ML estimates for known or invented materials (not simulated directly)

## Ti₃SiO₆ (P1)
ML-r²SCAN+U results
estimated VBM–CBM gap: 0.88 eV

## HfSiS/1L SnSe junction
ML-r²SCAN+rVV10 results
work of separation without relaxation: 0.38 J m⁻²

## ZnPr₂Te (R3̄m), neutral Zn vacancy (VZn), at the Zn-rich extreme
ML-r²SCAN+rVV10 results
formation energy: 1.08 eV

## interface between a-Ta₀.₆Ge₀.₄O₁.₆₇N₀.₄₂ and GaN
ML-r²SCAN with hybrid band edges results
remark: a learned potential made the glass; this method failed a lab check
electron tunneling barrier: 1.07 eV

## Co9NiGe5 (Fmm2)
ML-r²SCAN results
compression modulus: 185 GPa

## FrNpTe2 (P63/mmc), Te vacancy, in the growth that favours it most
ML-r²SCAN+rVV10 with HSE06 band edges results
remark: further charges may be stable
defect formation energy with E_F halfway between the VBM and CBM: 1.20 eV

## SnNiNd (Pnma)
ML-r²SCAN results
intrinsic resistivity at 300 K: 73 μΩ·cm

## Zn₂LiAtS₄ (I4̄2m), neutral Li vacancy (VLi), at the Li-rich extreme
ML-r²SCAN results
formation energy: 3.20 eV

## CdAl4P4S (P1)
ML-HSE06, on the structure from r²SCAN results
electronic contribution to the relative permittivity at the HSE06 level: 6.89

## Al₆Ru₅Ni (Immm), (112) slab
ML-r²SCAN results
surface energy: 2.43 J m⁻²

## Sn₃Mg₂O₈ (P1̄)
ML-r²SCAN results
ε_s: 10.0

## IrRhTe₄ (P2/m)
ML-r²SCAN results
Drude plasma energy ħΩ_p: 4.21 eV